Wherever a method is named below, the value is a machine-learned estimate of what it would give, not a calculation or measurement. Some random noise has been added.

Result for an interstitial Ni atom and Ge at a site normally held by Ga in adjacent positions in the In0.5Ga0.5As, with In and Ga in alternate (001) planes (the real alloy is mostly random) lattice, estimated HSE06 level, neutral-pair binding energy (positive when the pair is more stable than its separate neutral parts): about 0.2 eV.
Entry for Pt(001) in contact with rock salt-type LiCl(001) across an interface containing C at an areal density of 4.8 nm^-2 (remark: this method failed a lab check: a work of adhesion's change between two substrates): estimated r2SCAN+rVV10 relaxed separation work (lower of the values for leaving the impurity on the film or on the substrate) = 0.4 J/m2.
If you need the relaxed work of separation (impurity left on the energetically preferred surface) for the Ag(001)-on-α-cristobalite-type SiO2(111) interface carrying an amount of S equivalent to 0.33 ML (remark: this method failed a lab check: a work of adhesion's change between two substrates), estimated r2SCAN+rVV10 gives 0.40 J/m².
For reference, the estimated r2SCAN interfacial work of separation (both surfaces relaxed, impurity retained by the one that binds it more strongly) for Pt(111) bonded to spinel-type MgAl2O4(001) with 8.4 atoms of Ti per square nanometre in between (remark: not checked against measurements) is 0.42 J/m².
In the estimated HSE06 description of a defect pair in zinc-blende GaAs with the S_i defect next to S occupying one As site, the pair binding strength (energy by which the neutral pair lies below its separate neutral constituents) is about 1.0 eV.
As for Sb(0001) bonded to TiSi2(001) (C54 structure) with 3.6e14 atoms/cm² of O in between (remark: this method has passed no lab check, and failed one on pairs that react), the relaxed film-substrate work of separation with estimated r2SCAN+rVV10 comes out at about 0.6 J/m².
